ML-HSE06 with spin–orbit coupling gives AlP0.1875As0.8125/In0.125Al0.5625Ga0.3125P, coherently strained to (001)-oriented GaP (remark: this method failed a lab check) an E_c(In0.125Al0.5625Ga0.3125P) - E_c(AlAs0.8125P0.1875) of 0.2 eV. ML-HSE06 with spin–orbit coupling predicts that Al0.625In0.375As/AlAs0.1875P0.5625Sb0.25, coherently strained to (001)-oriented InP (remark: this method failed a lab check) has an E_c(AlAs0.1875P0.5625Sb0.25) - E_c(In0.375Al0.625As) of -0.2 eV. ML-HSE06 with spin–orbit coupling gives AlAs0.6875Sb0.3125/In0.125Al0.875As on Al0.75Ga0.25As(001) (remark: this method failed a lab check) an E_c(In0.125Al0.875As) - E_c(AlAs0.6875Sb0.3125) of 0.1 eV. ML-HSE06 with spin–orbit coupling predicts that Ge0.625Si0.375/Hg0.25Zn0.75S0.5Se0.5, coherently strained to (001)-oriented Ge (remark: this method failed a lab check) has an E_c(Hg0.25Zn0.75S0.5Se0.5) - E_c(Si0.375Ge0.625) of -0.2 eV. ML-HSE06 with spin–orbit coupling gives Al0.4375In0.5625P/In0.875Al0.0625Ga0.0625P, coherently strained to (001)-oriented GaAs (remark: this method failed a lab check) an E_c(In0.875Al0.0625Ga0.0625P) - E_c(In0.5625Al0.4375P) of -0.3 eV. ML-HSE06 with spin–orbit coupling gives In0.75Ga0.25As0.4375P0.5625/In0.25Al0.6875Ga0.0625As, coherently strained to (001)-oriented InAs (remark: this method failed a lab check) an E_c(In0.25Al0.6875Ga0.0625As) - E_c(In0.75Ga0.25As0.4375P0.5625) of 0.6 eV. ML-HSE06 with spin–orbit coupling predicts that Al0.75Ga0.25As0.1875Sb0.8125/In0.25Al0.75As0.75P0.25, coherently strained to (001)-oriented GaP (remark: this method failed a lab check) has an E_c(In0.25Al0.75As0.75P0.25) - E_c(Al0.75Ga0.25As0.1875Sb0.8125) of 0.2 eV. ML-HSE06 with spin–orbit coupling predicts that InP0.875As0.125/Zn0.8125Mg0.1875S0.1875Se0.8125, coherently strained to (001)-oriented InP (remark: this method failed a lab check) has an E_c(Zn0.8125Mg0.1875S0.1875Se0.8125) - E_c(InAs0.125P0.875) of 0.4 eV. ML-HSE06 with spin–orbit coupling predicts that Ga0.3125In0.6875As/In0.5Al0.5As0.75Sb0.25, coherently strained to (001)-oriented InP (remark: this method failed a lab check) has an E_c(In0.5Al0.5As0.75Sb0.25) - E_c(In0.6875Ga0.3125As) of 0.7 eV. ML-HSE06 with spin–orbit coupling predicts that In0.1875Al0.4375Ga0.375As0.375Sb0.625/InAs0.3125P0.6875 on GaSb(110) (remark: this method failed a lab check) has an E_c(InAs0.3125P0.6875) - E_c(In0.1875Al0.4375Ga0.375As0.375Sb0.625) of -0.7 eV. ML-HSE06 with spin–orbit coupling predicts that GaSb0.8125As0.1875/Cd0.3125Zn0.6875S, coherently strained to (001)-oriented GaAs (remark: this method failed a lab check) has an E_c(Zn0.6875Cd0.3125S) - E_c(GaAs0.1875Sb0.8125) of -0.2 eV. ML-HSE06 with spin–orbit coupling gives ZnTe/Al0.25In0.75P, coherently strained to (001)-oriented GaP (remark: this method failed a lab check) an E_c(In0.75Al0.25P) - E_c(ZnTe) of -0.3 eV. ML-HSE06 with spin–orbit coupling gives Ge/In0.5Ga0.5Sb0.9375P0.0625 on Si0.25Ge0.75(001) (remark: this method failed a lab check) an E_c(In0.5Ga0.5Sb0.9375P0.0625) - E_c(Ge) of -0.1 eV. ML-HSE06 with spin–orbit coupling predicts that CdS/Zn0.25Mg0.75Se0.0625Te0.9375, coherently strained to (110)-oriented CdTe (remark: this method failed a lab check) has an E_c(Zn0.25Mg0.75Se0.0625Te0.9375) - E_c(CdS) of 1.5 eV. ML-HSE06 with spin–orbit coupling predicts that Ga0.5625In0.4375As/Ga0.125Al0.875Sb, coherently strained to (110)-oriented GaSb (remark: this method failed a lab check) has an E_c(Al0.875Ga0.125Sb) - E_c(In0.4375Ga0.5625As) of 1.5 eV. ML-HSE06 with spin–orbit coupling gives In0.5625Al0.125Ga0.3125P/Al0.4375In0.5625P, coherently strained to (110)-oriented GaAs (remark: this method failed a lab check) an E_c(In0.5625Al0.4375P) - E_c(In0.5625Al0.125Ga0.3125P) of -0.1 eV. ML-HSE06 with spin–orbit coupling predicts that MgTe/Cd0.9375Zn0.0625Te, coherently strained to (001)-oriented Hg0.3125Mg0.6875Te (remark: this method failed a lab check) has an E_c(Zn0.0625Cd0.9375Te) - E_c(MgTe) of -1.0 eV. ML-HSE06 with spin–orbit coupling predicts that In0.1875Al0.3125Ga0.5P/Ga0.1875Al0.8125As, coherently strained to (110)-oriented GaSb (remark: this method failed a lab check) has an E_c(Al0.8125Ga0.1875As) - E_c(In0.1875Al0.3125Ga0.5P) of 0.3 eV. ML-HSE06 with spin–orbit coupling predicts that GaP0.3125Sb0.6875/Si0.09375Ge0.78125Sn0.125 on Si0.5Ge0.5(001) (remark: this method failed a lab check) has an E_c(Si0.09375Ge0.78125Sn0.125) - E_c(GaP0.3125Sb0.6875) of -0.1 eV. ML-HSE06 with spin–orbit coupling predicts that Al0.125In0.875As/ZnTe, coherently strained to (110)-oriented Zn0.5Cd0.5Te (remark: this method failed a lab check) has an E_c(ZnTe) - E_c(In0.875Al0.125As) of 1.4 eV. ML-HSE06 with spin–orbit coupling gives In0.0625Ga0.9375As0.6875P0.3125/AlAs, coherently strained to (110)-oriented AlAs0.125P0.875 (remark: this method failed a lab check) an E_c(AlAs) - E_c(In0.0625Ga0.9375As0.6875P0.3125) of -0.5 eV. ML-HSE06 with spin–orbit coupling predicts that Al0.375Ga0.625As0.5625Sb0.4375/AlP0.3125As0.6875, coherently strained to (001)-oriented InP (remark: this method failed a lab check) has an E_c(AlAs0.6875P0.3125) - E_c(Al0.375Ga0.625As0.5625Sb0.4375) of -0.3 eV. ML-HSE06 with spin–orbit coupling predicts that GaAs0.0625P0.8125Sb0.125/Al0.875Ga0.125As0.0625P0.9375, coherently strained to (001)-oriented AlAs0.5P0.5 (remark: this method failed a lab check) has an E_c(Al0.875Ga0.125As0.0625P0.9375) - E_c(GaAs0.0625P0.8125Sb0.125) of -0.5 eV. ML-HSE06 with spin–orbit coupling gives Ga0.25In0.75As/Al0.5Ga0.5As0.5Sb0.5, coherently strained to (001)-oriented InP (remark: this method failed a lab check) an E_c(Al0.5Ga0.5As0.5Sb0.5) - E_c(In0.75Ga0.25As) of 1.1 eV.